Estimates from a network trained on simulations for possibly hypothetical materials:

Calculations on AgV4Se8 (space group C2/m) with ML-DFT (r2SCAN) yield a shear modulus of 20.2 GPa.
Calculations on β-BaCu4S3(010) covered by tetragonal TiAlN2(001) [rock salt (100)] with ML-r2SCAN+rVV10 with HSE06 band edges (remark: this method failed a lab check) yield a φBn of -0.03 eV.
With ML-RPBE, we obtain for CoSb4 (010) (space group Ccce) a DFT-RPBE OH adsorption energy of 0.56 eV.
With ML-DFT (r2SCAN), we obtain for Sc6AlSn (001) (space group P4/mmm) an E_ads(S) from r2SCAN of -3.88 eV.